Estimates, from a fitted model

Columns: ML-estimated ΔH_f [eV per atom]; ML-estimated point of fusion [kelvins]
cesium holmium palladium fluoride Cs5Ho3Pd4F22 | -3.01 1070
copper manganese oxide Cu1.59Mn0.41O2 | -1.07 1445
Cs2RbLuCl6 | -2.49 1153
CaFe5 (P6/mmm) | 0.04 1468
intermetallic Ti5Nb | 0.00 1689
KClO2F2 | -1.07 381
YIO | -3.02 1705
cesium ytterbium silver selenide Cs3YbAg2Se4 | -1.26 1144
intermetallic FeIr5 | -0.03 2183
intermetallic Nb2Mo | -0.09 2505
(NH4)2SnF6 | -1.44 504
OsF4 | -1.68 590
Li6Cd3CuAg2Ge4 | -0.26 930
BPb3Cl9 | -1.22 602
indium telluride chloride | -0.80 814
SrH4F2O2 | -2.07 654
FeSbI6 | -0.30 566
CsH2ClO (Cmcm, orthorhombic) | -1.50 531
Pr3O2Se8Cl | -1.70 1115
Mg2Hg2OF6 | -2.49 1058
silver titanium selenide Ag2TiSe3 | -0.64 1038
hafnium manganese nitride Hf2MnN3 | -1.48 2389
molybdenum oxide Mo3O8 | -1.94 1143
Li7Cl3O2 | -2.08 1076
intermetallic Re0.9Ni0.1 | -0.08 2863
Ni2Sn | -0.23 1326
intermetallic HfCo3 | -0.31 1681
indium iodide In4I3 | -0.41 569
intermetallic Sm2Co3Fe9 | -0.09 1439
chromium(III) hydride | 0.09 768
BiSe0.64S0.36I | -0.38 803
dysprosium antimonide Dy4Sb3 | -1.17 2195